Estimated by a model fitted to DFT

ML-HSE06 predicts that Se on O's site next to a vacancy of O in monoclinic HfO2 (P21/c) has a binding energy (Fermi level at mid-gap) of 1.34 eV. surrogate HSE06 gives a N interstitial beside a Ga atom occupying a Si site in 4H-SiC (P63mc) a pair binding energy for a Fermi level at the valence band's top of 1.15 eV. ML-predicted HSE06 gives S on O's site next to interstitial Na in hexagonal La2O3 (P-3m1) a binding energy (attraction positive) for S_O(+2) + Na_i(+1) → S_O–Na_i(+3) of -0.08 eV. ML-HSE06 gives the first-neighbour pair formed by substitutional P on the N site and substitutional Ti on the Al site in 2H-AlN a pair binding energy at total charge +3 of -0.77 eV. ML-predicted HSE06 predicts that Ti on Ga's site next to interstitial Mn in GaSb-I has a binding energy (positive if they attract) (Ti_Ga(+1) + Mn_i(+1) → Ti_Ga–Mn_i(+2)) of -0.01 eV. estimated HSE06 gives a complex of F at an interstitial site and a single C interstitial at nearest-neighbour separation in 2H-WSe2 a binding energy (attraction positive) for C_i(0) + F_i(-1) → C_i–F_i(-1) of 0.55 eV. ML-estimated HSE06 gives a S_C substitution next to a Fe atom at an interstitial site in diamond a fixed-charge binding energy (q = +1) of 1.63 eV. surrogate HSE06 predicts that a nearest-neighbor pair of a F atom at an interstitial site and K substituting for Mo in bulk 2H-MoS2 has a binding energy of the complex formed via K_Mo(-1) + F_i(-1) → K_Mo–F_i(-2) of 0.81 eV. ML-HSE06 predicts that the Se_O-Y_Zr pair in Hf0.5Zr0.5O2 in hafnia's polar orthorhombic form, with Hf and Zr in alternate (001) planes has a neutral complex dissociation energy of 1.22 eV. surrogate HSE06 predicts that Sn substituting for Ga next to the La-on-Ga substitution in wurtzite GaN has a binding energy of the pair in charge state +1 of 0 eV. estimated HSE06 predicts that a single In atom replacing Zr and a single Fe atom replacing Zr on neighbouring sites in monoclinic ZrO2 has a charge-conserving binding energy for Fe_Zr(+1) + In_Zr(0) → Fe_Zr–In_Zr(+1) of 0.4 eV. surrogate HSE06 gives Ga on O's site next to Ga on Si's site in α-quartz SiO2 a complex binding energy, Ga_O(0) + Ga_Si(-1) → Ga_O–Ga_Si(-1) of 0.79 eV.